La4NSe2S [P2/m]; ML-r2SCAN+rVV10; imaginary permittivity ε″ at 633 nm 2
Hf6V6Ga16Si7Sn2 [Fm-3m]; ML-r2SCAN; energy of the lowest plasmon mode 17 eV
Ga3AgCa2 [Fmmm]; ML-r2SCAN; imaginary part of the interband dielectric function at 0.75 eV 23
FePd4Sc3 [Pmna]; ML-r2SCAN; cohesive energy 4.9 eV/atom
RhZn4HfErCa5 [F-43m]; ML-r2SCAN; optical reflectivity R at 633 nm 57 %
BiAuS2 [R-3m], C on Bi's site, in the growth that favours it most; ML-r2SCAN+rVV10 with HSE06 band edges (remark: further charges may be stable); formation energy (charge -1, Fermi level at VBM) 4.3 eV
GaMnO3 [C2/c], at 300 K; ML-r2SCAN+U; κ_ph ∥ c 13 W/m-K
Ca2MgC3O9 [P31c]; ML-r2SCAN; volume 11 Å³/atom